Within ML-r²SCAN+rVV10, the interface between Sr(001) and Sc2Si2O7(111) (remark: this method failed a lab check) is found to have a work of separation W_sep of 0.95 J m⁻².